glassy MgSiOxNy (Mg:Si = 83:17, O:N = 60:40) by ML-r²SCAN (remark: a learned potential made the glass) => form. energy -2.0 eV per atom
amorphous As18Sb23S49Te10 by ML-r2SCAN+D3 (remark: a learned potential made the glass) => form. energy -0.1 eV per atom
glassy Al0.51Si0.42Ta0.07O1.78 by ML-r²SCAN (remark: a learned potential made the glass) => form. energy -3.0 eV per atom
glassy ScSiOxNy (Sc:Si = 66:34, O:N = 80:20) by ML-r²SCAN (remark: a learned potential made the glass) => form. energy -3.0 eV per atom
amorphous Si90Ta10 oxynitride with 37% N by ML-r²SCAN (remark: a learned potential made the glass) => form. energy -2.1 eV per atom
glassy Ta0.54La0.43Y0.03O2.04 by ML-r²SCAN (remark: a learned potential made the glass) => form. energy -3.3 eV per atom
glassy Ga0.11Ge0.18Si0.4Te0.14S0.17 by ML-r2SCAN+D3 (remark: a learned potential made the glass) => form. energy -0.2 eV per atom
glassy ScSiMgOxNy (Sc:Si:Mg = 79:17:4, O:N = 63:37) by ML-r²SCAN (remark: a learned potential made the glass) => form. energy -2.7 eV per atom
glassy Ga0.18Sb0.17Te0.65 by ML-r2SCAN+D3 (remark: a learned potential made the glass) => form. energy -0.1 eV per atom
glassy As0.11Te0.89 by ML-r2SCAN+D3 (remark: a learned potential made the glass) => form. energy 0.1 eV per atom
glassy GaSrOxNy (Ga:Sr = 87:13, O:N = 95:5) by ML-r²SCAN (remark: a learned potential made the glass) => form. energy -2.3 eV per atom
amorphous As92Sr8 oxide by ML-r²SCAN (remark: a learned potential made the glass) => form. energy -1.9 eV per atom
glassy Ga0.08Si0.15S0.77 by ML-r2SCAN+D3 (remark: a learned potential made the glass) => form. energy -0.3 eV per atom
glassy As0.51Sb0.12Se0.37 by ML-r2SCAN+D3 (remark: a learned potential made the glass) => form. energy 0.0 eV per atom
glassy Ga0.04Sb0.16Se0.76S0.04 by ML-r2SCAN+D3 (remark: a learned potential made the glass) => form. energy -0.1 eV per atom
glassy Ge0.17Sb0.25Te0.58 by ML-r2SCAN+D3 (remark: a learned potential made the glass) => form. energy 0.0 eV per atom
glassy Si0.62Al0.25Ta0.13O1.94 by ML-r²SCAN (remark: a learned potential made the glass) => form. energy -2.9 eV per atom
amorphous Si28Sb27Te34As11 by ML-r2SCAN+D3 (remark: a learned potential made the glass) => form. energy 0.1 eV per atom
glassy Si0.43Mg0.37Al0.15Ti0.05O1.555 by ML-r²SCAN (remark: a learned potential made the glass) => form. energy -3.0 eV per atom
glassy SiAlLaOxNy (Si:Al:La = 44:38:18, O:N = 66:34) by ML-r²SCAN (remark: a learned potential made the glass) => form. energy -2.5 eV per atom
amorphous Ge20Si15S65 by ML-r2SCAN+D3 (remark: a learned potential made the glass) => form. energy -0.4 eV per atom
glassy SiYOxNy (Si:Y = 70:30, O:N = 77:23) by ML-r²SCAN (remark: a learned potential made the glass) => form. energy -2.7 eV per atom
glassy SiAlOxNy (Si:Al = 69:31, O:N = 60:40) by ML-r²SCAN (remark: a learned potential made the glass) => form. energy -2.1 eV per atom
amorphous Si37Ta27La24Mg12 oxide by ML-r²SCAN (remark: a learned potential made the glass) => form. energy -3.2 eV per atom
glassy Ge0.12Si0.3S0.58 by ML-r2SCAN+D3 (remark: a learned potential made the glass) => form. energy -0.5 eV per atom
amorphous Si83Ti17 oxynitride with 35% N by ML-r²SCAN (remark: a learned potential made the glass) => form. energy -2.2 eV per atom
amorphous Si28Sb24Te33S15 by ML-r2SCAN+D3 (remark: a learned potential made the glass) => form. energy -0.1 eV per atom
glassy Cr0.26Ge0.19Sb0.55 by ML-r2SCAN+D3 (remark: a learned potential made the glass) => form. energy -0.4 eV per atom
glassy As0.09Sb0.02Se0.89 by ML-r2SCAN+D3 (remark: a learned potential made the glass) => form. energy 0.1 eV per atom
glassy Ge0.06As0.45Se0.49 by ML-r2SCAN+D3 (remark: a learned potential made the glass) => form. energy 0.0 eV per atom
amorphous Si21Ga6Se56Te17 by ML-r2SCAN+D3 (remark: a learned potential made the glass) => form. energy -0.3 eV per atom
a-Ge$_{25}$Sb$_{17}$Te$_{34}$Se$_{24}$ by ML-r2SCAN+D3 (remark: a learned potential made the glass) => form. energy 0.0 eV per atom